# ML estimates for possibly hypothetical materials (not first-principles results)

CeZnSN (R-3m) | ML-r2SCAN | average electron effective mass: 3.4 m0
In2AsP(110) covered by ZrTe3 | ML-r2SCAN | interfacial energy: 0.44 J m⁻²
Si(110) covered by Zr2Rh, with segregated S | ML-r²SCAN with HSE06 band edges (remark: this method failed a lab check) | Schottky barrier to the conduction band: 0.38 eV
tetragonal WPd3 (I4/mmm), diffusion of interstitial Pd, path: the easiest | ML-r²SCAN on a learned potential's paths | migration barrier: 0.39 eV
Mg(0001) bonded to CaWO4(112) | ML-r²SCAN+rVV10 (remark: this method failed a lab check) | W_sep: 0.67 J m⁻²
tetragonal Ta2Ti5Mo10WAu6 (P4mm) | ML-r2SCAN | bulk elastic modulus: 209 GPa
triclinic Ge20H16N4O16Yb2 (P-1) | ML-r²SCAN+rVV10 | bulk elastic modulus: 26.3 GPa
ML WSi2N4 on an As(0001) electrode | ML-r²SCAN+rVV10 with HSE06 band edges (remark: this method failed a lab check) | Schottky barrier to the conduction band: 1.50 eV
ScPt (Pm-3m), (211) surface | ML-r2SCAN | surface energy γ: 1.41 J m⁻²
GeSb2Te4 (R3m), interstitial Cu | ML-DD-RSH-CAM (remark: further charges may be stable) | ε(+/0) − Ev: 0.33 eV
hexagonal CdSe (P6_3mc), Li on the Cd site (Li_{Cd}) | ML-HSE06 (remark: further charges may be stable) | ε(+/0) − Ev: 0.01 eV
orthorhombic PbS (Cmcm), B interstitial defect (B_{i}) | an ML model of the study of a defect (r²SCAN+rVV10, against HSE06's band edges) (remark: further charges may be stable) | E_form (mid-gap Fermi level, growth conditions favoring the defect): 1.07 eV
tetragonal RbNa2NbO4 (I-42m) | ML-r2SCAN | isotope-pure κph at T = 300 K, averaged over directions (BTE, r2SCAN): 2.60 W m-1 K-1
orthorhombic La2Gd6BiSb3O20 (P2_12_12) | ML-r2SCAN | electronic dielectric constant: 4.68
monoclinic Cd2Si2AsP3 (C2), (30-1) surface plane | ML-RPBE | RPBE-calculated nitrogen adsorption energy ΔE_N*: 0.57 eV
monoclinic InAl2P3 (P2_1/m) | ML-r2SCAN | G-modulus: 37.6 GPa
CoSb (Pnma), neutral Sb vacancy, Sb-rich | ML-r2SCAN | E_f: 2.19 eV
rhombohedral K3AlF6 (R3) | ML-r2SCAN | electronic dielectric constant: 1.90
GeAl (Pm-3m), (111) surface | ML-r2SCAN | hydrogen adsorption energy calculated with the r²SCAN functional: -0.07 eV
triclinic BaRa2Co3I2ClO18 (P-1) | ML-r2SCAN | average electron effective mass: 10.7 m0
P-4m2 AlInAs2(112) [zincblende (110)] covered by Fm-3m Pb(111) | ML-r²SCAN+rVV10 with HSE06 band edges (remark: this method failed a lab check) | Schottky barrier to the conduction band: 0.76 eV
monoclinic Sr2Cd4Ga3Ag3Se8S4 (Cm), neutral Se vacancy (V_{Se}), Se-rich | ML-r2SCAN | E_f: 2.01 eV
melt-quenched amorphous Se79Mg21 | ML-r²SCAN with HSE06's shift (remark: a learned potential made the glass; this method failed a lab check) | estimated optical band gap Eg from the Tauc plot: 1.71 eV
ML MoTe2 on a VN(100) electrode | ML-r²SCAN+rVV10 | work of separation without relaxation: 0.61 J m⁻²
Nb3Sb2AsO15 (Pmn21), interstitial O | ML-PBE0 (remark: further charges may be stable) | ε(+/0) − Ev: 2.07 eV
a-Co62Fe27Nb11 | ML-r2SCAN (remark: a learned potential made the glass; the modulus is about 15% above a fully relaxed glass's) | Young's modulus: 159 GPa
CuCr11O16 (P2/m) | ML-r²SCAN+U | average electron effective mass: 8.1 m0
rhombohedral MnV2CdSb4O16 (R-3) | ML-r²SCAN+U (remark: without LO-TO splitting) | ω_max(Γ): 807 cm-1
monoclinic TeF4 (C2/c) | ML-HSE06 | electronic dielectric constant: 2.61
orthorhombic Ca2HgAsP (Imm2) | ML-HSE06 | estimated Eg: 0.74 eV
monolayer SnS on Pd(100) | ML-r²SCAN+rVV10 with HSE06 band edges (remark: this method failed a lab check) | Schottky barrier to the conduction band: 0.84 eV
SrB2O4 (Pbcn), Cl on O's site | ML-r²SCAN with HSE06 band edges (remark: further charges may be stable) | ε(+/0) − Ev: 4.62 eV